Values estimated by a neural network for real and hypothetical materials

Q: What does ML-DFT (r2SCAN) give for Al₄ScY₅ in P4/mmm, no. 123?
A: The estimated band gap is 0.00 eV.

Task: estimate the ML-r2SCAN+rVV10 result for SnGe₉ in P-31m, no. 162.
Answer: estimated band gap 0.00 eV